Q: What does ML-HSE06 hybrid DFT give for NaHF [C2/m]?
A: The predicted band-gap energy is 8.11 eV.